These calculated values have been blurred a little, so none is exact

approximate HSE06 gives Y on the Hf site beside Ta in place of one Hf atom in HfO2 in Pca21 a +1/0 level relative to the VBM of 0.41 eV.